Surrogate-model predictions

compound & case & method & remark & (0/+) charge transition level above the VBM [eV] \\
\hline
alpha-GaN & complex of a Ba-on-Ga substitution and a Fe-on-Ga substitution & ML-predicted HSE06 & shallow levels aren't counted & 0.53 \\